ML estimates for known or invented materials (not calculations).

La0.59Hf0.41O0.817N0.592 glass / ML-r2SCAN+rVV10 (remark: a learned potential made the glass) / ρ: 7.5 g/cm3
La4Ta6Ga6Ag (Pm) / ML-r²SCAN / bare plasma frequency ωpl: 2.2 eV
Mg2SiS4 (Pnma), antisite S on the Si sublattice / ML-HSE (remark: further charges may be stable) / (−1/0) level relative to the valence band maximum: 2.3 eV
Fe14Si7NiIr3 (001) (I-4m2) / ML-r²SCAN / surface energy per unit area: 2.1 J/m²
AlAsP (P fraction 0.25)/SiGe (Ge fraction 0.1875), strained to Si0.5Ge0.5 (001) / ML-HSE06 + spin-orbit coupling (remark: this method failed a lab check) / electron barrier from the first layer into the second layer: -0.2 eV
GaAs0.75P0.1875Sb0.0625/SiGe (Ge fraction 0.6875), strained to GaAs0.3125P0.6875 (001) / ML-HSE06 + spin-orbit coupling (remark: this method failed a lab check) / electron barrier from the first layer into the second layer: -0.2 eV
70.5Y2O3·21.4BaO·8Ta2O5 glass / ML-r²SCAN (remark: a learned potential made the glass) / static k value: 18
Sr6Zn2Bi (101) (Immm) / ML-r²SCAN / surface energy per unit area: 0.5 J/m²
Te4SnF10 (I4/m) / ML-r²SCAN / mh*: 3.1 m₀
a-Dy0.7Hf0.3O1.65 in contact with SiGe / ML-r2SCAN with hybrid band edges (remark: a learned potential made the glass; this method failed a lab check; 4f levels left out) / ΔEc (insulator minus the semiconductor): 2.1 eV
SrLi2Be2Si4O12 (Cmm2) / ML-r²SCAN (remark: without LO-TO splitting) / maximum zone-center phonon frequency (no LO-TO splitting): 1149 cm⁻¹
Mg3CuPd2 (I213) / ML-r²SCAN / bare plasma frequency ωpl: 5.6 eV
MoFe2 (210) (Fd-3m) / ML-r2SCAN+rVV10 / electron work function: 4.3 eV
CaAl2O4 (P21/m), O vacancy, in the growth regime where the defect forms most readily / ML-r2SCAN with HSE06 band edges (remark: further charges may be stable) / defect formation energy at mid-gap: 0.9 eV
Ba3MgGeP4 (Pnna) / ML-r²SCAN / clamped-ion dielectric permittivity ε(∞): 7.8
R-3m NaLuS2(0001) on Im-3m W(110) / ML-r2SCAN+rVV10 (remark: this method failed a lab check) / ideal work of separation (W_sep): 0.5 J/m²